formula & symmetry & case & theory & remark & result \\
\hline
RbNbO(P$_{2}$O$_{7}$) & P2$_{1}$/c & - & ML-r²SCAN shifted to the HSE06 gap & - & V$_{d}$ 34.8 \\
W$_{3}$Ru & Pm$\bar{3}$n & - & ML-r²SCAN & - & magnitude of the spin polarization at the Fermi level 5.8 % \\
K$_{3}$Na$_{3}$MnBr$_{8}$ & R$\bar{3}$m & - & ML-r²SCAN+U+rVV10 & - & hole effective mass m$_{h}$* in the (001) plane 4.6 m0 \\
ordered SrMg$_{0.5}$Zn$_{0.5}$Pt$_{6}$ & R32 & - & ML-r²SCAN & - & dip reflectivity R$_{dip}$ 55.3 % \\
K2Sc4Li4Se9 & C2/m & - & ML-r²SCAN & - & energy separation ΔE to the next valence band 0.018 eV \\
InF3 & Pnma & - & ML-HSE06 & - & estimated E$_{g}$^SOC 6.16 eV \\
Mg$_{2}$Rh$_{5}$B$_{2}$As & P4/mbm & - & ML-r²SCAN & - & total magnetic moment per atom 0.000 μ_B/atom \\
ScNi2Al4 & I4/mmm & - & ML-r²SCAN & - & optical absorption per unit volume of a small spherical particle in water between 700 and 1350 nm 6.73 μm²/μm³ \\
Mg8Te3Se3S2 & R3m & at 300 K & ML-r²SCAN+rVV10 & - & constant-volume volumetric heat capacity ρc_v 1.36 MJ/(m³ K) \\
Sr$_{3}$Ti$_{2}$O$_{7}$ & Pmmm & - & ML-r²SCAN shifted to the HSE06 gap & - & index of refraction at 589 nm 2.18 \\
CsSmGeS$_{4}$ & P2$_{1}$2$_{1}$2$_{1}$ & Rh-for-Sm substitution (RhSm), in the growth limit that most favours this defect & ML-r²SCAN+rVV10 with HSE06 band edges & further charges may be stable & formation energy E$_{f}$ of the defect with charge +2 for a Fermi level at the top of the valence band 0.40 eV \\
KCdPS4 & P21/c & - & ML-r²SCAN & - & ratio of bulk to shear moduli (K/G) 2.18 \\
Ag$_{3}$VTe$_{4}$ & Pmn2$_{1}$ & - & ML-r²SCAN+rVV10 & - & energy separation ΔE to the next valence band 0.013 eV \\
K3TiBi2F13 & P-1 & - & ML-r²SCAN & - & elastic tensor component C$_{13}$ 21 GPa \\
BeCdSe$_{2}$ & Pmc2$_{1}$ & - & ML-r²SCAN+rVV10 and r²SCAN & - & largest longitudinal piezoelectric voltage constant 26 mV m/N \\
Rb6OCl4 & R-3c & - & ML-r²SCAN+rVV10 shifted to the HSE06 gap & - & direct-transition absorption onset at α = 10 × 10⁴ cm⁻¹ 5.60 eV \\
NaFeGeO4 & I-4 & - & ML-r²SCAN & - & estimated direct gap E$_{g}$^dir 2.91 eV \\
VMnGe & Pnma & (001) slab & ML-r²SCAN & - & directionally averaged tensile surface stress 0.66 N/m \\
interface between Nb$_{3}$Ge and 4H-SiC(0001) & - & - & ML-r²SCAN with HSE06 band edges & this method failed a lab check & hole Schottky barrier 2.14 eV \\
film of cubic Rb$_{2}$O(110) on zircon-type ZrSiO$_{4}$(110) & - & - & ML-r²SCAN+rVV10 & - & shortest film–substrate distance 1.88 Å \\
HgInPSe & R3m & - & ML-r²SCAN+rVV10 shifted to the HSE06 gap & - & index of refraction at 589 nm for light polarized perpendicular to the c-axis 3.31 \\
La$_{8}$Mg$_{2}$Ga & C2 & - & ML-r²SCAN & - & Im ε$_{inter}$ at ħω = 5 eV 3.90 \\
GdB2 on H-terminated diamond(111) & - & - & ML-r²SCAN with HSE06 band edges & this method failed a lab check; 4f levels left out & hole Schottky barrier 1.16 eV \\
ordered SnS$_{0.25}$Te$_{0.75}$ & Pmn2$_{1}$ & - & ML-HSE06 & - & estimated direct gap E$_{g}$^dir 0.50 eV \\